Learned estimates of DFT results (not calculations).

Crystal & Space group & Functional & vib. free energy (200 K) [meV atom⁻¹] \\
\hline
Y7IrSe5 & Cmc21 & ML-r2SCAN+rVV10 & -2.5 \\
trigonal TiInSrF6 & P312, trigonal & ML-r2SCAN+U & 15.8 \\
orthorhombic Fe3SrKO6 & C222_1, orthorhombic & ML-r2SCAN & 43.2 \\
rhombohedral aluminium fluoride (AlF3) & R-3c, rhombohedral & ML-r2SCAN & 65.0 \\
MnIrSi3 & Pbcn & ML-r2SCAN & 38.4 \\
triclinic Ta2B2H3SeO9 & P-1, triclinic & ML-r2SCAN+rVV10 & 117.5 \\
monoclinic W2AcBa3O9 & C2, monoclinic & ML-r2SCAN+U & 31.8 \\
Ti3V2Ga4Rh & R-3 & ML-r2SCAN & 17.7 \\
triclinic InRuF6 & P-1, triclinic & ML-r2SCAN & 36.8 \\
monoclinic NpAg3Sr2O6 & C2/m, monoclinic & ML-r2SCAN & 24.9 \\
monoclinic CuV3MnPO12 & C2, monoclinic & ML-r2SCAN+U & 67.6 \\
BPH4 & Pmma & ML-r2SCAN+rVV10 & 186.7 \\
CaSi2O5 & P21/c & ML-r2SCAN & 86.8 \\
Al3In2Ga3Sb8 & P1 & ML-r2SCAN+rVV10 & 0.0 \\
hexagonal CdCo3O8 & P6_3mc, hexagonal & ML-r2SCAN+U & 71.5 \\
BaPr2MnS5 & I4/mcm & ML-r2SCAN & 5.1 \\